Surrogate-model predictions

| crystal | case | functional | binding energy (positive if they attract) (Ge_C(0) + O_i(+1) → Ge_C–O_i(+1)) [eV] |
|---|---|---|---|
| 4H-SiC | defect pair of O at an interstitial site and Ge substituting for C | ML-estimated hybrid DFT (HSE06) | 0.43 |